Values estimated by a neural network for real and hypothetical materials.

Task: estimate the ML-r2SCAN result for Hf$_2$Zr$_{11}$Nb$_2$Ga$_{13}$ in No. 51.
Answer: crystal density 7.89 g cm⁻³

Q: What does ML-r2SCAN give for LiSr$_2$TlGe$_2$ in No. 62?
A: The crystal density is 5.69 g cm⁻³.

Task: estimate the ML-r2SCAN result for Sr$_2$Pd$_4$AgGe$_3$ in No. 115.
Answer: crystal density 7.72 g cm⁻³

Q: What does ML-r2SCAN give for Sr$_2$CaY$_6$Ir$_4$Pt$_2$ in No. 127?
A: The crystal density is 8.47 g cm⁻³.

Task: estimate the ML-r2SCAN result for Ta$_2$VSn in No. 70.
Answer: crystal density 12.4 g cm⁻³

Task: estimate the ML-r2SCAN result for Mn$_6$ZnGe$_6$ in No. 191.
Answer: crystal density 7.31 g cm⁻³

Q: What does ML-r2SCAN+U give for YMnO$_4$ in No. 141?
A: The crystal density is 4.40 g cm⁻³.

Q: What does ML-HSE06+D3 give for Cd$_3$Re$_2$B$_2$O$_{10}$ in No. 14?
A: The crystal density is 7.82 g cm⁻³.